Rough figures, taken from calculations and perturbed at random

wurtzite GaN in P63mc, Al_Ga-N_i pair; approximate HSE06; +3/+2 ionization level above the VBM -0.12 eV
monoclinic HfO2, Sn replacing a Hf atom; approximate HSE06; transition level above valence band (+1/0) -0.14 eV